# Predictions of a model fitted to DFT for possibly hypothetical materials

Task: estimate the ML-r2SCAN result for RuNiAu (Pnma, #62).
Answer: absorptive part of the interband relative permittivity at 0.75 eV 100

Task: estimate the ML-r2SCAN result for TiRh2Al3 (P4/mmm, #123).
Answer: absorptive part of the interband relative permittivity at 0.75 eV 42

Task: estimate the ML-r2SCAN result for InZr5S8 (C2/m).
Answer: absorptive part of the interband relative permittivity at 0.75 eV 25

Q: What does ML-r2SCAN give for Zr6PdBi2 (P-62m, #189)?
A: The absorptive part of the interband relative permittivity at 0.75 eV is 34.

Q: What does ML-r2SCAN give for ZrPd6Pt2 (P42/mnm, #136)?
A: The absorptive part of the interband relative permittivity at 0.75 eV is 61.

Q: What does ML-r2SCAN give for Ca3Ni2P3 (Cmcm)?
A: The absorptive part of the interband relative permittivity at 0.75 eV is 11.

Q: What does ML-r2SCAN give for Pt2Cu2Zn7 (Imm2)?
A: The absorptive part of the interband relative permittivity at 0.75 eV is 54.

Task: estimate the ML-r2SCAN result for CaHf7Zr4N10 (Pnma, #62).
Answer: absorptive part of the interband relative permittivity at 0.75 eV 53